crystal & symmetry & method & shear modulus G [GPa] \\
\hline
K2MgMo3O8 & Cc & ML-DFT-r2SCAN & 45.1 \\
BClK4N2 & P2_1/m, #11 & ML-r2SCAN+rVV10 & 10.3 \\
Sr4MgGeS2Se & P63/mmc & ML-r2SCAN+rVV10 & 32.7 \\
PtSbTi6 & Pm-3, #200 & ML-DFT-r2SCAN & 74 \\
GeV2O4F2 & Pnma & ML-r2SCAN+U & 61 \\
C16H26B2N2O8 & P1, #1 & ML-r2SCAN+rVV10 & 7.3 \\
Sc2Y2O7 & Fd-3m & ML-r2SCAN+U & 79 \\
Cu2GaYZn & Imm2, #44 & ML-DFT-r2SCAN & 27.5 \\